cubic CuInNiZr (No. 216); ML-r2SCAN meta-GGA; reflectance (λ = 450 nm) 43.7 %
rhombohedral Ga4PdRh2Sr (No. 166); ML-r2SCAN meta-GGA; reflectance (λ = 450 nm) 42.6 %
Ca4Pt3Sn (R-3m); ML-r2SCAN meta-GGA; reflectance (λ = 450 nm) 43.7 %
tetragonal BaNi6Te2 (No. 123); ML-r2SCAN meta-GGA; reflectance (λ = 450 nm) 41.1 %
YCo4Ir (Cmmm); ML-r2SCAN meta-GGA; reflectance (λ = 450 nm) 57.8 %
Y3AuAl3Sn2 (P-62m); ML-r2SCAN meta-GGA; reflectance (λ = 450 nm) 53.3 %
MnPt5Ag2 (I4/mmm); ML-r2SCAN meta-GGA; reflectance (λ = 450 nm) 62.3 %
orthorhombic Co4GePt (No. 38); ML-r2SCAN meta-GGA; reflectance (λ = 450 nm) 56.1 %
orthorhombic Ca4Ge8Pd (No. 25); ML-r2SCAN meta-GGA; reflectance (λ = 450 nm) 48.8 %
tetragonal Ca2Cr3Ga12Rh6Sr (No. 139); ML-r2SCAN meta-GGA; reflectance (λ = 450 nm) 49.4 %
tetragonal Al4PdSrTmZr3 (No. 115); ML-r2SCAN meta-GGA; reflectance (λ = 450 nm) 49.5 %
cubic CoCuGaZr (No. 216); ML-r2SCAN meta-GGA; reflectance (λ = 450 nm) 44.6 %
orthorhombic Hf2NPt (No. 63); ML-r2SCAN meta-GGA; reflectance (λ = 450 nm) 45.7 %
PMgZnIn (F-43m); ML-r2SCAN meta-GGA; reflectance (λ = 450 nm) 52.3 %
Ba4Y3Co2Si9As5 (P2/m); ML-r2SCAN meta-GGA; reflectance (λ = 450 nm) 41.3 %
tetragonal PdZr2 (No. 129); ML-r2SCAN meta-GGA; reflectance (λ = 450 nm) 56.0 %
monoclinic As2SrZn (No. 11); ML-r2SCAN meta-GGA; reflectance (λ = 450 nm) 36.7 %
hexagonal La3P2PtSn3 (No. 189); ML-r2SCAN meta-GGA; reflectance (λ = 450 nm) 48.4 %
orthorhombic CoGd2Sc (No. 44); ML-r2SCAN meta-GGA; reflectance (λ = 450 nm) 50.2 %
SrMn2Pd4 (Cm); ML-r2SCAN meta-GGA; reflectance (λ = 450 nm) 51.0 %
Ti2GeSb (P21/m); ML-r2SCAN meta-GGA; reflectance (λ = 450 nm) 45.8 %
Tm2Al2Ge2C (I4/mmm); ML-r2SCAN meta-GGA; reflectance (λ = 450 nm) 48.6 %
hexagonal Co12Hf3Mn2Rh (No. 174); ML-r2SCAN meta-GGA; reflectance (λ = 450 nm) 55.8 %
hexagonal BaCa2Ga9O4Pd18Ru2 (No. 191); ML-r2SCAN meta-GGA; reflectance (λ = 450 nm) 50.2 %
monoclinic Pt3RhW2 (No. 8); ML-r2SCAN meta-GGA; reflectance (λ = 450 nm) 60.9 %
cubic Ce3Ni6Si2 (No. 229); ML-r2SCAN meta-GGA; reflectance (λ = 450 nm) 53.6 %
monoclinic Al2CNb2PbV2 (No. 6); ML-r2SCAN meta-GGA; reflectance (λ = 450 nm) 49.9 %
hexagonal Co3N (No. 182); ML-r2SCAN meta-GGA; reflectance (λ = 450 nm) 55.4 %
tetragonal Ac2SnTe (No. 141); ML-r²SCAN+rVV10; reflectance (λ = 450 nm) 33.5 %
TaVMo6 (P4/mmm); ML-r2SCAN meta-GGA; reflectance (λ = 450 nm) 58.1 %
orthorhombic B2Fe3Th2 (No. 58); ML-r2SCAN meta-GGA; reflectance (λ = 450 nm) 54.3 %
monoclinic Hf3Mo2Ru3Sc8Ta (No. 12); ML-r2SCAN meta-GGA; reflectance (λ = 450 nm) 51.3 %